Estimated by a model fitted to DFT

[estimated HSE06] 3C-SiC, Li_Si-P_Si complex (remark: shallow levels aren't counted): position of the +1/0 level above the VBM = 0.12 eV
[ML-HSE06] monoclinic ZrO2, nearest-neighbour pair of In substituting for Zr and interstitial Cl: binding energy of the neutral pair = 2.42 eV
[ML-predicted HSE06] wurtzite AlN, complex of a H atom at an interstitial site and an extra, interstitial Mn atom: complex binding energy for total charge +3 = -0.8 eV
[ML-predicted r2SCAN] CdTe (F-43m), Ge_i in the +2 charge state, zinc-blende: activation energy for migration = 0.84 eV